Calculated results with some random noise added

Compound	System	Theory	Result
θ-Al2O3	mobile interstitial Br, q = +1	approximate r2SCAN	diffusion barrier (along [0 1 0]) 0.66 eV
GeO2	0 state of the interstitial He atom, α-quartz	approximate r2SCAN	kinetic barrier to long-range diffusion (along [0 0 1]) 0.65 eV